# Properties predicted by machine learning for possibly hypothetical materials

We ran ML-r²SCAN+rVV10 on PbFCl-type NdOCl (at 300 K) and found that its lattice thermal conductivity κL is 6.0 W/(m·K). We ran ML-r²SCAN on CsSc9Be4C4S10 (#143) (at 300 K) and found that its lattice thermal conductivity κL is 6.4 W/(m·K). When KMgTi3Br12 (#12) (at 300 K) is calculated with ML-r²SCAN+U+rVV10, the lattice thermal conductivity κL is 0.65 W/(m·K). We ran ML-r²SCAN+U on VO(UO3) (P21/c) (at 300 K) and found that its lattice thermal conductivity κL is 8.8 W/(m·K). We ran ML-r²SCAN+rVV10 on Zn7GeS11 (#92) (at 300 K) and found that its lattice thermal conductivity κL is 4.6 W/(m·K). We ran ML-r²SCAN+U on AlV2CoO7 (#5) (at 300 K) and found that its lattice thermal conductivity κL is 3.34 W/(m·K). When Ca6Zr3As3N13 (#13) (at 300 K) is calculated with ML-r²SCAN, the lattice thermal conductivity κL is 3.04 W/(m·K). When BaAlH5 (#33) (at 300 K) is calculated with ML-r²SCAN, the lattice thermal conductivity κL is 2.52 W/(m·K). When podlesnoite (BaCa2(CO3)2F2) (at 300 K) is calculated with ML-r²SCAN, the lattice thermal conductivity κL is 2.05 W/(m·K). We ran ML-r²SCAN on Na14Cd2O9 (#147) (at 300 K) and found that its lattice thermal conductivity κL is 2.55 W/(m·K). When BaSe3 (#113) (at 300 K) is calculated with ML-r²SCAN+rVV10, the lattice thermal conductivity κL is 1.29 W/(m·K). When Ca2ZnP2 (#156) (at 300 K) is calculated with ML-r²SCAN, the lattice thermal conductivity κL is 2.82 W/(m·K). We ran ML-r²SCAN+U on Ac2Zr3Si6RhO21 (#8) (at 300 K) and found that its lattice thermal conductivity κL is 2.10 W/(m·K). When kusachiite (Bi2CuO4) (at 300 K) is calculated with ML-r²SCAN, the lattice thermal conductivity κL is 5.0 W/(m·K). When NaCa2Tb2Ag3SnTe8 (#5) (at 300 K) is calculated with ML-r²SCAN+rVV10, the lattice thermal conductivity κL is 0.61 W/(m·K). We ran ML-r²SCAN+rVV10 on Sr11V14H12O34 (#26) (at 300 K) and found that its lattice thermal conductivity κL is 3.38 W/(m·K). When Cr2FeGeO6 (#146) (at 300 K) is calculated with ML-r²SCAN+U, the lattice thermal conductivity κL is 16.3 W/(m·K). We ran ML-r²SCAN on ordered SrZr0.5Ti0.5O3 (#225) (at 300 K) and found that its lattice thermal conductivity κL is 3.8 W/(m·K). We ran ML-r²SCAN+rVV10 on RhSF (#156) (at 300 K) and found that its lattice thermal conductivity κL is 34.0 W/(m·K). When SeS (#62) (at 300 K) is calculated with ML-r²SCAN+rVV10, the lattice thermal conductivity κL is 1.63 W/(m·K). We ran ML-r²SCAN+rVV10 on Cu3TaTe2S2 (Cmm2) (at 300 K) and found that its lattice thermal conductivity κL is 5.1 W/(m·K). When NbGaCuMoO8 (#71) (at 300 K) is calculated with ML-r²SCAN, the lattice thermal conductivity κL is 4.2 W/(m·K). We ran ML-r²SCAN+U on Fe2Si2O7 (#12) (at 300 K) and found that its lattice thermal conductivity κL is 6.9 W/(m·K). We ran ML-r²SCAN on Ti2Pd2InSb (#122) (at 300 K) and found that its lattice thermal conductivity κL is 11.4 W/(m·K). We ran ML-r²SCAN on LaNbO4 (P21/c) (at 300 K) and found that its lattice thermal conductivity κL is 1.92 W/(m·K). We ran ML-r²SCAN+rVV10 on K2ZnSiS4 (#140) (at 300 K) and found that its lattice thermal conductivity κL is 2.32 W/(m·K). We ran ML-r²SCAN on Ca2SnTe3 (#139) (at 300 K) and found that its lattice thermal conductivity κL is 2.97 W/(m·K). When Cd2Ti3O8 (C2/m) (at 300 K) is calculated with ML-r²SCAN, the lattice thermal conductivity κL is 3.35 W/(m·K). When Sr6CaHf(YO3)6 (#148) (at 300 K) is calculated with ML-r²SCAN, the lattice thermal conductivity κL is 3.23 W/(m·K). When Na2Zn3S4 (#72) (at 300 K) is calculated with ML-r²SCAN, the lattice thermal conductivity κL is 1.09 W/(m·K). We ran ML-r²SCAN on Cu3MgYSe4 (P-43m) (at 300 K) and found that its lattice thermal conductivity κL is 1.40 W/(m·K). When cubic perovskite CsSrF3 (at 300 K) is calculated with ML-r²SCAN, the lattice thermal conductivity κL is 1.49 W/(m·K).